Surrogate-model predictions

Calculations on a lutetium–phosphorus defect pair (Lu_{Hf}–P_{O}) in monoclinic HfO2 with surrogate HSE06 (remark: shallow levels aren't counted) yield a (2+/4+) thermodynamic transition level above the valence band edge of 2.17 eV. Calculations on a fluorine–silicon defect pair (F_{S}–Si_{Mo}) in molybdenite (MoS2) in P6_3/mmc with surrogate HSE06 (remark: shallow levels aren't counted) yield a (-/0) thermodynamic transition level above the valence band edge of 0.34 eV. Calculations on Pt on Si's site next to interstitial Co in zinc-blende SiGe in F-43m (an ordered alloy) with estimated HSE06 (remark: shallow levels aren't counted) yield a (0/+) thermodynamic transition level above the valence band edge of 0.28 eV. Calculations on N on F's site next to interstitial Na in CaF2 in Fm-3m with ML-estimated HSE06 (remark: shallow levels aren't counted) yield a (0/+) thermodynamic transition level above the valence band edge of 3.08 eV. Calculations on Al on Ga's site next to interstitial Ni in β-Ga2O3 in C2/m with ML-predicted HSE06 (remark: shallow levels aren't counted) yield a (0/+) thermodynamic transition level above the valence band edge of 3.28 eV. With surrogate HSE06, we obtain for a lithium–iron defect pair (Li_{Al}–Fe_{i}) in w-AlN (remark: shallow levels aren't counted) a (2-/-) thermodynamic transition level above the valence band edge of 4.86 eV. Calculations on a boron–molybdenum defect pair (B_{Be}–Mo_{Be}) in bromellite (BeO) with ML-predicted HSE06 (remark: shallow levels aren't counted) yield a (4-/3-) thermodynamic transition level above the valence band edge of 8.64 eV. With ML-HSE06, we obtain for a lithium–scandium defect pair (Li_{Y}–Sc_{Y}) in cubic Y2O3 in Ia-3 (remark: shallow levels aren't counted) a (2-/-) thermodynamic transition level above the valence band edge of 1.4 eV. Calculations on a zinc–iron defect pair (Zn_{Si}–Fe_{i}) in diamond cubic Si with surrogate HSE06 (remark: shallow levels aren't counted) yield a (-/0) thermodynamic transition level above the valence band edge of 0.63 eV. Calculations on a boron–germanium defect pair (B_{C}–Ge_{Si}) in 3C-SiC in F-43m with ML-HSE06 (remark: shallow levels aren't counted) yield a (-/0) thermodynamic transition level above the valence band edge of 0.77 eV. With estimated HSE06, we obtain for a boron-for-copper substitution neighboring an iron-for-copper substitution in cuprite dicopper oxide (remark: shallow levels aren't counted) a (2+/3+) thermodynamic transition level above the valence band edge of 0.11 eV. With ML-predicted HSE06, we obtain for a fluorine–chlorine defect pair (F_{N}–Cl_{i}) in hexagonal BN (remark: shallow levels aren't counted) a (-/0) thermodynamic transition level above the valence band edge of 4.41 eV. Calculations on Lu on Ti's site next to Y on Ti's site in anatase TiO2 in I41/amd with surrogate HSE06 (remark: shallow levels aren't counted) yield a (2-/0) thermodynamic transition level above the valence band edge of 1.16 eV. Calculations on an aluminum–cobalt defect pair (Al_{Si}–Co_{i}) in zircon (ZrSiO4) with ML-HSE06 (remark: shallow levels aren't counted) yield a (+/2+) thermodynamic transition level above the valence band edge of 1.33 eV. With ML-HSE06, we obtain for a carbon–phosphorus defect pair (C_{Si}–P_{N}) in β-Si3N4 (remark: shallow levels aren't counted) a (0/2+) thermodynamic transition level above the valence band edge of 1.18 eV. With estimated HSE06, we obtain for S on O's site next to Y on Si's site in alpha-quartz SiO2 in P3221 (remark: shallow levels aren't counted) a (3+/4+) thermodynamic transition level above the valence band edge of 0.33 eV.